ML-r2SCAN predicts that Ni4Si (P4/nmm) has a longitudinal sound speed of 6.4 km/s. ML-r2SCAN gives Sc4Si3ZrN8 (R-3m) a longitudinal sound speed of 9.5 km/s. ML-r2SCAN predicts that SrLa3Zr8Sc2Rh6 (I4/mmm) has a longitudinal sound speed of 4.0 km/s. ML-r2SCAN predicts that CaAu2Sb (Fm-3m) has a longitudinal sound speed of 3.0 km/s. ML-r2SCAN+U predicts that LuMnO3 (Pnma) has a longitudinal sound speed of 5.9 km/s. ML-r2SCAN gives SrCo2B2 (I4/mmm) a longitudinal sound speed of 6.1 km/s. ML-r2SCAN predicts that Al2Ni6Sn2BSbAu6 (P1) has a longitudinal sound speed of 3.9 km/s. ML-r2SCAN predicts that In15Ga10Pt8Au12 (R3m) has a longitudinal sound speed of 3.4 km/s. ML-r2SCAN gives Hf6NbIr (Cmmm) a longitudinal sound speed of 3.8 km/s. ML-r2SCAN predicts that Zr6NbZn5 (Immm) has a longitudinal sound speed of 4.7 km/s. ML-r2SCAN gives La2Ir2Ag (Immm) a longitudinal sound speed of 3.4 km/s. ML-r2SCAN+U+rVV10 predicts that FrMnCl3 (R-3m) has a longitudinal sound speed of 3.1 km/s. ML-r2SCAN predicts that HfGa5In4 (P-31m) has a longitudinal sound speed of 3.3 km/s. ML-r2SCAN+rVV10 gives CdGeAsP (Cc) a longitudinal sound speed of 4.7 km/s. ML-r2SCAN gives Ca3Zn4Ir3Au (Immm) a longitudinal sound speed of 3.8 km/s. ML-r2SCAN predicts that MgIn2CoNi (P-3m1) has a longitudinal sound speed of 4.6 km/s. ML-r2SCAN predicts that LiZnO(AsO4) (Pnnm) has a longitudinal sound speed of 4.9 km/s. ML-r2SCAN predicts that ZrAc2Al2 (P4/mbm) has a longitudinal sound speed of 3.7 km/s. ML-r2SCAN+rVV10 gives B12H12S7O14 (C2/c) a longitudinal sound speed of 4.4 km/s. ML-r2SCAN gives TiCuSb2 (P4/nmm) a longitudinal sound speed of 4.3 km/s. ML-r2SCAN gives Y2CoRhAl (Imm2) a longitudinal sound speed of 4.8 km/s. ML-r2SCAN+rVV10 gives SiH2N4 (P1) a longitudinal sound speed of 6.0 km/s. ML-r2SCAN predicts that Sr2Pt7GaAs3 (I-4m2) has a longitudinal sound speed of 3.9 km/s. ML-r2SCAN gives Ti2ZrMo3 (Cmmm) a longitudinal sound speed of 4.9 km/s. ML-r2SCAN predicts that Ta5Mo (Cmmm) has a longitudinal sound speed of 4.4 km/s. ML-r2SCAN predicts that CaCdHfS4 (P4122) has a longitudinal sound speed of 4.6 km/s. ML-r2SCAN gives EuBa2P2 (P-3m1) a longitudinal sound speed of 3.4 km/s. ML-r2SCAN+U gives CeScO3 (Pnma) a longitudinal sound speed of 6.9 km/s. ML-r2SCAN predicts that Zr2WMo3 (R-3m) has a longitudinal sound speed of 5.5 km/s. ML-r2SCAN+U predicts that K7CdF12 (R-3) has a longitudinal sound speed of 3.9 km/s. ML-r2SCAN predicts that Hf3Ti4Si6Ge2C2 (P63mc) has a longitudinal sound speed of 6.7 km/s. ML-r2SCAN gives In7Ge3 (P-3) a longitudinal sound speed of 3.0 km/s.